# Learned estimates of DFT results (not first-principles results)

Formula	Symmetry	Case	Method	Remark	Result
a-B₂Si₂O₇/GaN gate stack	-	-	ML-r2SCAN with hybrid band edges	a learned potential made the glass; this method failed a lab check	electron barrier 4.48 eV
C₁₃H₁₁FeNO	P1̄	-	ML-r2SCAN+rVV10	-	hole mass 24.6 m_e
K₂B₄N₅H	Pnma	neutral K monovacancy, under potassium-rich conditions	ML-r2SCAN meta-GGA	-	formation energy 3.32 eV
TiCoSb(100) (F4̄3m) on top of BaZnF₄(010) (Cmc2₁)	-	-	ML-r2SCAN+rVV10 with HSE06 band edges	-	valence offset (film less substrate) 5.30 eV
barium sulfide	Fm3̄m	La atom occupying a Ba lattice site	ML-HSE06 hybrid DFT	further charges may be stable	transition level above valence band (+1/0) 3.08 eV
melt-quenched amorphous Ge-Se-As (36 at.% Se and 24 at.% As, balance Ge)	-	-	ML-r2SCAN+rVV10	a learned potential made the glass	formation energy -0.05 eV/atom
BiGeTe	R3̄m	neutral Te monovacancy, under tellurium-rich conditions	ML-r2SCAN+rVV10	-	formation energy 1.64 eV
LiPt3	Pm-3m	(111) surface	ML-r2SCAN meta-GGA	-	work function 4.90 eV
melt-quenched amorphous aluminum silicon zinc oxide (Al₀.₄₈Si₀.₄₁Zn₀.₁₁O₁.₆₅)	-	-	ML-r2SCAN meta-GGA	a learned potential made the glass	static dielectric constant 6.59
a-Ho₀.₆Nb₀.₄O₁.₉/4H-SiC gate stack	-	-	ML-r2SCAN with hybrid band edges	a learned potential made the glass; this method failed a lab check; 4f levels left out	electron barrier -0.18 eV
Re on amorphous HfO2 with 7 O/nm² between them	-	-	ML-r2SCAN meta-GGA	a learned potential made the glass; this method failed a lab check	effective work function 4.84 eV
Fm-3m LiBr(100) on I4/mmm Sr2ZnN2(001)	-	-	ML-r2SCAN+rVV10 with HSE06 band edges	-	valence offset (film less substrate) -2.80 eV
Sr2CeBi3Pt3	Cmm2	-	ML-r2SCAN meta-GGA	-	shear modulus 28.7 GPa
La₂HgC₂ (lanthanum mercury carbide)	C2/c	(1 1 1̄) face	ML-r2SCAN meta-GGA	-	work function 2.62 eV
ScAlVSi₂ (scandium aluminum vanadium silicide)	Immm	-	ML-r2SCAN meta-GGA	-	phonon-limited resistivity at 300 K 45.3 μΩ cm
Zr6ReAg3RuCl23	P1	(01-2) surface	ML-r2SCAN+rVV10	-	ionization energy 5.34 eV
CoAsS(010) (Pca2₁) covered by TaO₂(100) (P4₂/mnm)	-	-	ML-r2SCAN+rVV10 with HSE06 band edges	this method failed a lab check	electron barrier 0.61 eV
Ca4Rh2ZrAu	R-3m	-	ML-r2SCAN meta-GGA	-	plasma frequency 3.31 eV
ZrGa₂/AlN(0001̄) Schottky contact	-	-	ML-r2SCAN with HSE06 band edges	this method failed a lab check	electron barrier 2.39 eV
ZnBe₂As₂ (zinc beryllium arsenide)	P4₂/nmc	-	ML-r2SCAN+rVV10	-	shear modulus 44.3 GPa
La₂(CS₂)₃	C2/m	T = 300 K	ML-r2SCAN meta-GGA	-	isotopically pure lattice thermal conductivity 2.52 W/(m K)
SrTiO₃/SrGeO₃, pseudomorphic on KTaO₃(001)	-	-	an ML model of a dielectric-dependent hybrid with spin–orbit coupling	this method failed a lab check	hole barrier from the first layer into the second 0.07 eV
Nb-Tl-Rh compound Nb₅Tl₂Rh₂	I4/mmm	-	ML-r2SCAN+rVV10	-	shear modulus 37.9 GPa
Cu₃Au(111)–WO₃(001) interface	-	-	ML-r2SCAN+rVV10 with HSE06 band edges	-	electron barrier 0.27 eV
Ho-Ni-Au compound HoNi₄Au	Pnnm	(1 0 1) face	ML-r2SCAN meta-GGA	-	surface energy 1.85 J/m²
Na4Mg3Cl10	P3m1	-	ML-r2SCAN+rVV10	-	bulk modulus 29.4 GPa
TaCr2 on Si(001), with segregated P	-	-	ML-r2SCAN with HSE06 band edges	this method failed a lab check	electron barrier 0.47 eV
β-Al1.25Ga0.75O3/β-Al0.25In0.25Ga1.5O3 on β-Ga2O3(001)	-	-	an ML model of a dielectric-dependent hybrid with spin–orbit coupling	this method failed a lab check	hole barrier from the first layer into the second -0.20 eV
melt-quenched amorphous titanium tungsten aluminum germanium oxide (Ti₀.₃₅W₀.₃₁Al₀.₂₁Ge₀.₁₃O₂.₂₀₅)	-	-	ML-r2SCAN with HSE06's shift	a learned potential made the glass; this method failed a lab check	estimated Tauc gap 4.16 eV
MoO₃(100) (Pnma) on ZnS(100) (Fm3̄m)	-	-	ML-r2SCAN+rVV10	this method failed a lab check	work of separation 0.35 J/m²
SiO₂(100) (I4̄2d) on YPO₄(100) (I4₁/amd), coincidence cell 2	-	-	ML-r2SCAN+rVV10	this method failed a lab check	work of separation 2.28 J/m²
La-Ir-Al compound LaIrAl	C2/m	-	ML-r2SCAN meta-GGA	-	shear modulus 36.2 GPa